# Machine-learning estimates for possibly hypothetical materials (not simulated directly)

## IrSi on top of a-ZrO₂
ML-r²SCAN results
remark: a learned potential made the glass
unrelaxed work of separation: 2.07 J/m²

## OsIr₃ (Pm3̄m, #221), (211) face
ML-r²SCAN results
surface energy: 3.09 J/m2

## TiMnRuGe (F4̄3m, #216), (331) face
ML-r²SCAN results
surface energy: 1.91 J/m2

## Na₃Ni(CO₃)₂Cl (P1̄, #2)
ML-r²SCAN+U results
remark: without LO-TO splitting
top optical phonon: 1540 cm-1

## Y₂PdPt₃Ge₄ (P4̄m2, #115), (100) face
ML-r²SCAN results
work function: 4.32 eV

## BaLaW₂ON₅ (Cm, #8)
ML-r²SCAN results
energy of formation: -1.38 eV/atom

## amorphous Hf₀.₇Si₀.₁₅Ti₀.₁₅O₂
ML-r²SCAN+rVV10 results
remark: a learned potential made the glass
formation energy: -3.55 eV/atom

## Pnma CoB(001) on R-3m Bi2Te3(0001)
ML-r²SCAN+rVV10 with HSE06 band edges results
remark: this method failed a lab check
electron barrier: -0.66 eV

## CaₓPb₁₋ₓHfO₃ (x = 0.5)/PbZrₓTi₁₋ₓO₃ (x = 0.5) interface grown on SrTiO₃(001)
an ML model of a dielectric-dependent hybrid with spin–orbit coupling results
remark: this method failed a lab check
electron barrier from the first layer into the second: -1.43 eV

## SnH₃NdO₇S (P4₃, #78)
ML-r²SCAN+rVV10 results
mean electron mass: 0.87 m_e

## Ca21La7ZrSc3N32 (I212121), La and Zr on each other's sites, charge: 0
ML-r²SCAN results
energy to exchange two nearby atoms: 0.05 eV

## ZrNbPt₆ (P4/mmm, #123)
ML-r²SCAN results
energy of formation: -0.83 eV/atom